ML-DFT-r2SCAN predicts that Sr₃TcH₇ (space group P6₃/mmc) has a predicted band gap of 1.75 eV.

an ML model of the study of adsorption in HSE06+D4 (starting from r2SCAN's structures) gives the (1 0 0) facet of La₃O₄At (space group P4/mmm) a HSE06+D4 adsorption energy of hydrogen of 0.31 eV.